Estimates, from a fitted model

Columns: ML-estimated microhardness [GPa]; ML-estimated volume per atom [Å³]; ML-estimated incompressibility [gigapascals]; ML-estimated ΔH_f [eV/atom]; ML-estimated Debye temperature [K]
Cr3Co3PdRu3 | 3.25 12.59 219 0.02 460
HfNiS | 6.5 14.85 152 -1.11 350
DyCr2Si2 | 6.1 16.26 111 -0.52 430
Ce2ZnGe2 | 4.43 23.9 73 -0.77 280
FeSn2Ir3 | 6.2 16.46 209 -0.20 240
MgZrCu2 | 3.96 16.12 97 -0.19 330
Li4Er2Ge7S19 | 2.77 22.0 35.3 -0.96 280
Ni3Te | 3.37 13.52 132 -0.17 270